Machine-learning estimates, not calculations

With surrogate HSE06, we obtain for a Ni_i interstitial paired with a Ni interstitial in zircon-type HfSiO4 (remark: shallow levels aren't counted) a (+3/+2) level measured from the valence band maximum of 1.88 eV.
With ML-predicted HSE06, we obtain for the Be_In-Cl_O complex in bixbyite In2O3 a binding energy (positive if they attract) (Fermi level at the host's own trapped hole's level) of 0.54 eV.
Calculations on a complex of substitutional iron on the hafnium sublattice and silicon at a hafnium site in HfO2 (Pca21) with ML-estimated HSE06 yield a charge-conserving binding energy for Fe_Hf(+1) + Si_Hf(+1) → Fe_Hf–Si_Hf(+2) of 0.16 eV.
With ML-estimated HSE06, we obtain for Sc on the Zr sublattice and P on the O sublattice on neighbouring sites in Hf0.5Zr0.5O2 in hafnia's polar orthorhombic form, with Hf and Zr in alternate (001) planes a complex binding energy for total charge -2 of -0.17 eV.
Calculations on C in interstitial configuration in charge state 0 in rutile GeO2 with ML-r2SCAN yield a migration barrier of 1.8 eV.
Calculations on the Cr_i-Mn_i complex in zinc-blende GaAs with ML-estimated HSE06 (remark: shallow levels aren't counted) yield a +3/+2 level, VBM-referenced of 0.03 eV.
With ML-HSE06, we obtain for a complex of a Mg_Si substitution and P on the O site in α-quartz SiO2 a charge-neutral pair binding energy of 5.3 eV.
Calculations on Ti occupying one W site and a single Ti atom replacing W on neighbouring sites in bulk 2H-WS2 with estimated HSE06 (remark: shallow levels aren't counted) yield an energy of the -1/-2 transition above the valence band top of 0.56 eV.